Machine-learning estimates, not calculations

| Compound | Method | Remark | W_sep [J m-2] |
|---|---|---|---|
| P63/mmc Ti2GaC(0001) on I41md NbAs(001) | ML-r2SCAN+rVV10 | - | 4.3 |
| Im-3m Ta(100) on Fm-3m SrS(100) | ML-r2SCAN+rVV10 | this method failed a lab check: work of separation | 1.1 |
| Ni(111) on top of Pt2Te3(0001) | ML-r2SCAN+rVV10 | - | 1.8 |
| TiGe2(010) on top of TaNi2(110) | ML-r2SCAN+rVV10 | - | 3.3 |